ML-DFT-r2SCAN gives the interface between Rh3Se8 and c-BN(110) an interface energy of 3.57 J/m².